## SiAs4O12 in P21/c, #14
ML-evGW0 results
predicted band gap: 5.57 eV

## ML PbI2 contacted by Sb(01-12)
ML-r2SCAN+rVV10 with HSE06 band edges results
remark: this method failed a lab check
electron barrier: -0.01 eV

## CaCd7O8 in P3m1, #156, T = 300 K
ML-r2SCAN results
isotopically pure lattice thermal conductivity: 7.4 W/(m K)

## ScNiGa2/H-terminated diamond(110)
ML-r2SCAN with HSE06 band edges results
remark: this method failed a lab check
electron barrier: 4.89 eV